1. monoclinic intermetallic YNi2Zn [C2/m]: ML-DFT-r2SCAN longitudinal wave velocity 4.88 km/s
2. orthorhombic Ta6In3BiSe4S9 [Cmm2]: ML-r²SCAN+rVV10 longitudinal wave velocity 3.46 km/s
3. HfMg2BeSi2P6 [I-4]: ML-DFT-r2SCAN longitudinal wave velocity 6.31 km/s
4. monoclinic Ba6Sb3P [P21/c]: ML-r²SCAN+rVV10 longitudinal wave velocity 2.92 km/s
5. triclinic MgCa7Mn5Sn3O23 [P1]: ML-r²SCAN+U longitudinal wave velocity 7.48 km/s
6. Fr2Na2Ni2F9 [R3]: ML-r²SCAN+U longitudinal wave velocity 3.48 km/s
7. Mg2CrGa [Fm-3m]: ML-DFT-r2SCAN longitudinal wave velocity 5.31 km/s
8. Y2Al2Ge [Cmcm]: ML-DFT-r2SCAN longitudinal wave velocity 5.82 km/s